{"compound": "ML WSi2N4 in contact with IrO2 (110)", "method": "ML-r²SCAN+rVV10 with HSE06 band edges", "remark": "this method failed a lab check", "n-type SBH [eV]": 2.16}
{"compound": "MgZn(NH2)F3", "space_group": "P21", "method": "ML-hybrid DFT (HSE06)", "E_f [eV/atom]": -1.98}
{"compound": "Al0.875Ga0.125As/Al0.625Ga0.375As0.375P0.625 heterostructure on GaAs(001)", "method": "ML-HSE06 + spin-orbit coupling", "remark": "this method failed a lab check", "conduction-band offset (Al0.625Ga0.375As0.375P0.625 minus Al0.875Ga0.125As) [eV]": -0.17}
{"compound": "MnCr2SO8", "space_group": "Cmmm", "method": "ML-hybrid DFT (HSE06)", "estimated band gap Eg [eV]": 0.87}
{"compound": "Ba0.5Ca0.5GeO3/La0.5Bi0.5YO3 on BaHf0.25Sn0.75O3(001)", "method": "an ML model of a dielectric-dependent hybrid + spin-orbit coupling", "remark": "this method failed a lab check", "valence-band offset (Ba0.5Ca0.5GeO3 minus La0.5Bi0.5YO3) [eV]": -0.91}
{"compound": "Na2SrCu3Sb3", "space_group": "P63/mcm", "method": "ML-r²SCAN+rVV10", "E_f [eV/atom]": -0.42}
{"compound": "Pr2WN4", "space_group": "Fddd", "system": "Pr vacancy diffusion, ion charge: 3, path: the easiest", "method": "ML-r²SCAN on a learned potential's paths", "migration energy ΔEm [eV]": 2.10}
{"compound": "Ca2NiPtN", "space_group": "P4/mmm", "method": "ML-DFT (r2SCAN)", "B0 [GPa]": 96}
{"compound": "Ca17Ni18RhO36", "space_group": "P-1", "method": "ML-r²SCAN+U", "shear modulus of elasticity [GPa]": 86}
{"compound": "Bi2TeS2", "space_group": "Immm", "system": "Bi vacancy diffusion, ion charge: 3, path: the easiest", "method": "ML-r²SCAN+rVV10 on a learned potential's paths", "migration energy ΔEm [eV]": 0.83}
{"compound": "amorphous Si50Ge50 oxynitride with 50% N", "method": "ML-r²SCAN+rVV10", "remark": "a learned potential made the glass", "formation energy per atom (E_form) [eV/atom]": -1.43}
{"compound": "Fm-3m LaS(100) on Fm-3m CaSe(100)", "method": "ML-r²SCAN+rVV10 with HSE06 band edges", "remark": "this method failed a lab check", "n-type SBH [eV]": 0.23}
{"compound": "Mg3Ga8Al3", "space_group": "Immm", "system": "(013) surface plane", "method": "ML-DFT (r2SCAN)", "surface formation energy [J m⁻²]": 0.69}
{"compound": "Sr4SbAsO", "space_group": "I4mm", "system": "F_O defect", "method": "ML-r²SCAN+rVV10 with HSE06 band edges", "remark": "further charges may be stable", "(+1/0) CTL above the VBM [eV]": 1.73}
{"compound": "dicalcium silicate", "space_group": "Pbca", "method": "ML-r²SCAN, quasi-harmonic to first order", "mean linear thermal expansion coefficient at room temperature from r2SCAN [ppm/K]": 9.2}
{"compound": "barium zincate", "space_group": "I41/amd", "system": "H_i defect", "method": "an ML model of the study of a defect (r²SCAN, against HSE06's band edges)", "remark": "further charges may be stable", "formation energy of the defect with the Fermi level at mid-gap, under growth conditions that favour it [eV]": 0.49}